Estimates, from a fitted model

Columns: ML-estimated Debye characteristic temperature [K]; ML-estimated heat conductivity [W/(m K)]; ML-estimated formation enthalpy [eV/atom]; ML-estimated melting point [K]
Al4LaSbSi2 is 343, 18.9, -0.39, 1239
IrSb is 256, 28.3, -0.33, 1806
CErV2 is 374, 19.1, -0.48, 2116
AgGa2GeNaS6 is 253, 0.73, -0.79, 1041
CoO9Sr3V2 is 415, 2.00, -2.80, 1687
BaInOP is 273, 3.00, -1.60, 1474
BCu3O12Ru4 is 500, 5.8, -1.20, 1428
V15Ir2Se15 is 298, 2.17, -0.85, 1702
Si5Co2 is 618, 26.9, -0.31, 1457
In3Rh8Sm is 280, 14.4, -0.41, 1798
Al2Mo3N is 380, 6.7, -0.41, 1869
Na2Au0.94Pd0.06Bi is 149, 0.89, -0.36, 805
Fe2Ge5Nb4 is 439, 3.82, -0.41, 1732
In2.92Si0.98Ge0.04Te2 is 176, 1.19, -0.28, 796
Pr0.97Sm0.03Sb12Ru4 is 263, 2.19, -0.36, 1409
CInV2 is 477, 28.4, -0.38, 1934
Er3Fe33Ti4 is 402, 13.9, -0.11, 1580
Ag2Sb is 186, 25.3, 0.01, 859
LaPt3Bi is 187, 9.2, -0.83, 1622
Mn2YbZn20 is 320, 20.1, -0.14, 971
Bi2Ni2Tm is 189, 13.7, -0.42, 1320
NbZrTa is 195, 16.7, -0.05, 2108
Ag9Er3S15Sb2Sr3 is 223, 0.349, -1.10, 1252
SrAg2O2 is 238, 1.39, -1.33, 1430